Machine-learning estimates for materials that may not exist.

1. monoclinic SiSO4 (space group C2), interchange of one Si atom and one S atom, charge: 0: ML-DFT (r2SCAN) energy to exchange two nearby atoms 4.41 eV
2. rhombohedral Ba2SeS (space group R-3m), C_S: ML-hybrid DFT (HSE06) (remark: further charges may be stable) transition level above valence band (0/-1) 2.26 eV
3. cubic Rh2MnSn (space group Fm-3m): ML-DFT (PBEsol) resistivity at 300 K 10.7 μΩ cm
4. Mg(0001)/antifluorite-structured Li2O(110) stack: ML-r2SCAN+rVV10 with HSE06 band edges electron barrier 2.75 eV
5. Au (space group Fm-3m), dilute Ge solute: ML-DFT (r2SCAN) heat of solution from its element 0.65 eV
6. orthorhombic Sr3Al5 (space group Cmcm): ML-DFT (r2SCAN) plasma frequency 2.52 eV
7. amorphous Si62Ca28B10 oxynitride with 42% N: ML-r2SCAN+rVV10 (remark: a learned potential made the glass) density 2.73 g/cm³
8. monoclinic Sn3Pt2Se5S3 (space group P21): ML-r2SCAN+rVV10 and PBEsol+U static dielectric constant 14.6